Estimated by a model fitted to DFT

1. Mo<sub>2</sub>N(100) grown on KAuO<sub>2</sub>(011): ML-estimated r²SCAN+rVV10 (remark: this method failed a lab check: work of separation) ideal work of separation 2.06 J m-2
2. YbIn(111) grown on LaGaO<sub>3</sub>(110): ML-estimated r²SCAN+rVV10 (remark: this method failed a lab check: work of separation) ideal work of separation 1.69 J m-2
3. Co<sub>2</sub>MnSi(110) grown on ZnCN<sub>2</sub>(110): ML-estimated r²SCAN+rVV10 (remark: this method failed a lab check: work of separation) ideal work of separation 0.87 J m-2
4. Sc<sub>2</sub>C(0001) grown on Pt(100): ML-estimated r²SCAN+rVV10 ideal work of separation 5.65 J m-2
5. TaGe<sub>2</sub>(10-11) grown on MoP(10-11): ML-estimated r²SCAN+rVV10 ideal work of separation 2.96 J m-2
6. Al(100) grown on V<sub>3</sub>Ge(110): ML-estimated r²SCAN+rVV10 ideal work of separation 4.25 J m-2
7. PtSi(100) grown on Ti<sub>2</sub>InN(0001): ML-estimated r²SCAN+rVV10 ideal work of separation 4.45 J m-2
8. LaSF(001) grown on cubic CdS(110): ML-estimated r²SCAN+rVV10 ideal work of separation 0.73 J m-2